# Estimates from a network trained on simulations for possibly hypothetical materials (not calculations)

formula & space group & functional & remark & estimated SOC-corrected band gap [eV] \\
\hline
BiHfSbO4S & P21/c & ML-HSE06 & - & 1.84 \\
W4SeS7 & R3 & ML-HSE06 & - & 1.50 \\
Ga4P3As & P-43m & ML-r2SCAN+rVV10 & - & 1.48 \\
Tl2PbZrS4 & C2/c & ML-HSE06 & - & 1.21 \\
bismuth aluminum sulfide (Bi3Al5S12) & Ia-3d & ML-HSE06 & - & 2.18 \\
Ca-Ag-In compound Ca4Ag2In & P63/mmc & ML-r²SCAN & - & 0.00 \\
nickel cobalt titanium oxide (Ni3Co3Ti2O16) & Cm & ML-r2SCAN+U & - & 0.14 \\
Na2InGaTe2S2 & P1 & ML-HSE06 & - & 2.59 \\
TmY3Se3S3 & I213 & ML-HSE06 & 4f levels left out & 2.64 \\
Y3AgSnS7 & P63 & ML-HSE06 & - & 2.53 \\
Mg-Sc-In-Rh compound MgSc6In15Rh2 & C2/m & ML-r²SCAN & - & 0.00 \\
Lu3NbV2S12 & P1 & ML-HSE06 & - & 1.38 \\
WSi2N4 & P-6m2 & ML-HSE06 & - & 2.61 \\
As2Hf3S8 & C2/m & ML-r2SCAN+rVV10 & - & 0.80 \\
silver scandium titanium selenide (Ag2Sc2TiSe6) & P-31m & ML-HSE06 & - & 0.85 \\
La-Pd-Sn compound La2PdSn3 & Fmmm & ML-r²SCAN & - & 0.00 \\